ML estimates for materials that may not exist (not simulated directly).

According to ML-r2SCAN, a Ta2AlC/ZnO(0001) stack has an interface energy of -3.33 J/m².
At the ML-r2SCAN level, a PtIn2/Si(111) stack, with P segregated at the interface shows an interface energy of 0.59 J/m².
At the ML-r2SCAN level, a PdSb/GaN(10-10) stack shows an interface energy of 1.62 J/m².
At the ML-r2SCAN level, a Ho/InP(110) stack shows an interface energy of -3.78 J/m².